Approximate values from a learned model for materials that may not exist (not calculations):

germanium-antimony-phosphorus glass (66 at.% Ge, 30 at.% Sb and 4 at.% P) was studied in ML-r2SCAN meta-GGA (remark: a learned potential made the glass), where its static dielectric constant equals 28.8.